# Surrogate-model predictions for real and hypothetical materials

Crystal; Space group; Case; Theory; E_f (close antisite pair) [eV]
hexagonal La-Rh-Sn compound LaRhSn; P-62m; La_Rh + Rh_La antisite pair, charge: 0; ML-r²SCAN; 2.97
cubic cadmium copper titanium oxide CdCu3Ti4O12; Im-3; Cu_Ti + Ti_Cu antisite pair, charge: 0; ML-r²SCAN; 1.21
Ba2NiMoO6; I4/m; Mo and Ni on each other's sites, charge: 0; ML-r2SCAN+U; 2.85
triclinic nickel iron vanadium oxide NiFeV4O12; P-1; Ni–V antisite pair, charge: 0; ML-r²SCAN; 1.87
triclinic bismuth orthophosphate; P-1; Bi_P + P_Bi antisite pair, charge: 0; ML-r²SCAN; 3.63
monoclinic sodium tin fluoride Na4Sn3F10; C2/c; Na_F + F_Na antisite pair, charge: 0; ML-r²SCAN; 1.95
trigonal gadolinium iron cobalt boride GdFe2Co14B9; P3; B_Co + Co_B antisite pair, charge: 0; ML-r²SCAN; 2.45
hexagonal Mn-In compound Mn3In; P6_3/mmc; Mn_In + In_Mn antisite pair, charge: 0; ML-r²SCAN; 0.85
monoclinic SrPb2O2Br2; C2/m; Sr_Pb + Pb_Sr antisite pair, charge: 0; ML-r²SCAN; 0.46
SrMn7O12; R3m; Sr and Mn on each other's sites, charge: 0; ML-r2SCAN+U; 3.18
orthorhombic Nb-Al-Ir-W compound Nb12AlIr16W3; Pmmm; Nb_W + W_Nb antisite pair, charge: 0; ML-r²SCAN; -0.28
Fr3OsH7; Fmm2; Fr and H on each other's sites, charge: 0; ML-r²SCAN; 3.06